ML estimates for materials that may not exist (not calculations)

With ML-r²SCAN+U, we obtain for a neutral oxygen monovacancy in tetragonal Mn2Cr3InCo2O12 [I-4m2] (O-rich) an E_f of 3.79 eV.
With ML-DFT (r2SCAN), we obtain for BaTa on top of a-Al2O3, interfacial oxygen 2 nm⁻² (remark: a learned potential made the glass) a work of adhesion Wad for rigid separation of 2.27 J/m2.
With ML-r²SCAN with HSE06 band edges, we obtain for a lithium monovacancy in monoclinic Li4HgP2 [Cc] (under the most favorable growth conditions for the defect) (remark: further charges may be stable) a formation energy with the Fermi level at midgap of 0.37 eV.
With ML-r²SCAN+rVV10, we obtain for cubic Pb3MgSeS3 [I-43m] a formation enthalpy of -0.85 eV per atom.
Calculations on orthorhombic CsHSi2O5 [Pnma] with ML-DFT (r2SCAN) yield a bulk modulus B0 of 29.4 GPa.
Calculations on tetragonal Pd2AgGa2 [P4/mbm] with ML-DFT (r2SCAN) yield a predicted bandgap energy of 0.00 eV.
With ML-DD-RSH-CAM, we obtain for an oxygen monovacancy in orthorhombic SrSi2O5 [Cmcm] (remark: further charges may be stable) a (0/+) donor level above the valence band of 5.38 eV.
Calculations on a (111)-oriented cubic SnAs surface [Fm-3m] with ML-RPBE yield a RPBE Ead(N2) of 1.49 eV.
Calculations on an a-Si0.8Al0.2O1.63N0.18/single-layer MoS2 gate stack with ML-r²SCAN with hybrid band edges (remark: a learned potential made the glass; this method failed a lab check) yield a conduction band lineup (Si0.8Al0.2O1.63N0.18 measured from MoS2) of 2.87 eV.
With an ML model of a dielectric-dependent hybrid + SOC, we obtain for the La0.5Y0.5Al0.5In0.5O3/CaTiO3 heterojunction, strained to KTa0.25Nb0.75O3 (001) (remark: this method failed a lab check) a valence band lineup (La0.5Y0.5Al0.5In0.5O3 measured from CaTiO3) of -0.30 eV.
With ML-r²SCAN+rVV10 with HSE06 band edges, we obtain for antisite silver on the gallium sublattice in tetragonal AgGaS2 [I4/mcm] (remark: further charges may be stable) a (0/+) donor level above the valence band of 0.09 eV.
With ML-hybrid DFT (HSE06), we obtain for SrLaMnTe4 [P21/m] a predicted bandgap energy of 0.00 eV.
Calculations on a (111)-oriented orthorhombic LaMgCo2 surface [Pmma] with ML-DFT (r2SCAN) yield a work function Φ of 3.15 eV.
With ML-r²SCAN with HSE06 band edges, we obtain for the MoN/diamond(001) interface (remark: this method failed a lab check) a φBn of 4.13 eV.
Calculations on a (211)-oriented tetragonal ordered TiSn1.5Si0.5 surface [P4/m] with ML-DFT (r2SCAN) yield a specific surface energy of 0.86 J/m2.
With ML-r²SCAN+rVV10, we obtain for LiZnPO4 [R3] a formation enthalpy of -2.37 eV per atom.
With ML-r²SCAN+rVV10 with HSE06 band edges, we obtain for Fd-3m C(110) on F-43m AlAs(110), fit 2 a valence band lineup (C measured from AlAs) of 0.34 eV.
With ML-r²SCAN, quasi-harmonic to first order, we obtain for Y2Ir3Ge [R-3m] a mean linear thermal expansion coefficient at room temperature from r2SCAN of 9.4 ppm/K.
With ML-r²SCAN+rVV10 with HSE06 band edges, we obtain for Hg vacancy in HgIn4As4S [R3m] (remark: further charges may be stable) a (-/0) acceptor level above the valence band of 0.05 eV.
Calculations on As on Te's site in Ag2GaAlTe4 [I-4] with ML-hybrid DFT (HSE06) (remark: further charges may be stable) yield a (-/0) acceptor level above the valence band of 0.26 eV.
Calculations on orthorhombic Ta11CrGe24 [C222] with ML-DFT (r2SCAN) yield a G-modulus of 116 GPa.
Calculations on monoclinic Sc5PdS5 [C2/m] with ML-r²SCAN, quasi-harmonic to first order yield a mean linear thermal expansion coefficient at room temperature from r2SCAN of 11.5 ppm/K.
With ML-DFT (r2SCAN), we obtain for Ta7Ir6 [R-3m] a ħω_p of 2.68 eV.
With ML-r²SCAN+rVV10 with HSE06 band edges, we obtain for the TaC(100)/single-layer Sb2Te3 contact (remark: this method failed a lab check) a φBn of -0.39 eV.